| Compound | Space group | Functional | Result |
|---|---|---|---|
| InFeO₃ (111̄) surface | C2/m | ML-DFT-r2SCAN | adsorption energy of H2O by r2SCAN -1.0 eV |
| Y₂ScHfAs₄ (001) surface | P2/m | ML-RPBE | adsorption energy of CH3 by RPBE 0.7 eV |